Crystal & Symmetry & Method & Average interband ε₂ between 800 and 2500 nm \\
\hline
Zr₃NiIr₂In₂Al & No. 38 & ML-r²SCAN & 29.7 \\
Zr₆PdC₄ & No. 63 & ML-r²SCAN & 34.2 \\
Zr₄SnC₂S & No. 65 & ML-r²SCAN & 31.4 \\
Tb₃NbCr₂I₃ & No. 187 & ML-r²SCAN & 11.5 \\